## amorphous Te0.82Ge0.18
ML-r²SCAN+D3 results
remark: a learned potential made the glass
estimated E_g (without band tails): 0.92 eV

## Pd2AgAu3 (Amm2)
ML-DFT-PBEsol results
shear modulus μ: 42.2 GPa

## monoclinic TiNb2O7 (No. 12)
ML-r²SCAN+rVV10 results
ΔE_f: -3.05 eV/atom

## Pt2Ge deposited on ZnO(0001)
ML-r²SCAN with HSE06 band edges results
remark: this method failed a lab check
n-type Schottky barrier height: 0.38 eV